Approximate values from a learned model for materials that may not exist (not first-principles results).

Calculations on trigonal Ba18Sr2LaIn6 (P3m1, no. 156) with ML-DFT (r2SCAN) yield a plasma frequency of 0.89 eV.